Estimates, from a fitted model

LiFeSb2O7 has a room-temperature ML-estimated band gap of 3.0 electronvolts.